| formula | functional | hole barrier from the film into the substrate [eV] |
|---|---|---|
| Pm-3m RbCaF3(110)/R-3c Ga2O3(01-12) | ML-r²SCAN+rVV10 with HSE06 band edges | -2.24 |
| P4_2/mnm FeGa3(001)/Fm-3m SrO(100) | ML-r²SCAN+rVV10 with HSE06 band edges | 2.70 |
| Pca2_1 HfO2(100)/Fm-3m PbSe(100), coincidence cell 2 | ML-r²SCAN+rVV10 with HSE06 band edges | -3.61 |
| Fm-3m MgS(100)/I-42d CaGeN2(110) | ML-r²SCAN+rVV10 with HSE06 band edges | -0.14 |